# Neural-network predictions for real and hypothetical materials

ML-RPBE run on CoAl4Be (space group P4/mmm), (102) surface finished: Ead of H using RPBE = -0.36 eV
ML-RPBE run on ZrZn3(112) surface (space group I4/mmm) finished: Ead of H using RPBE = -0.31 eV
ML-DFT (r2SCAN) run on W4GaC3(0001) surface (space group P63/mmc) finished: CO adsorption energy using the regularized-restored SCAN (r²SCAN) functional = -2.13 eV
an ML model of the study of adsorption in HSE06 (starting from r2SCAN's structures) run on Ga3Ge2(010) surface (space group Ibam) finished: adsorption energy E_ads of CH3 calculated with the HSE06 hybrid functional = 0.56 eV
ML-RPBE run on ZnCo10B4Au(001) surface (space group C2/m) finished: Ead of H using RPBE = -0.17 eV
an ML model of the study of adsorption in HSE06+D4 (starting from r2SCAN+rVV10's structures) run on YPtCu(010) surface (space group Imm2) finished: energy change on sulfur adsorption using the HSE06 hybrid functional with Grimme's D4 dispersion = -2.66 eV
ML-RPBE run on Nb4MoMn(110) surface (space group P4/mmm) finished: Ead of N using RPBE = -2.14 eV
an ML model of the study of adsorption in HSE06 (starting from r2SCAN+rVV10's structures) run on inverse Heusler Fe2NiSi(210) surface finished: adsorption energy E_ads of CO calculated with the HSE06 hybrid functional = -1.83 eV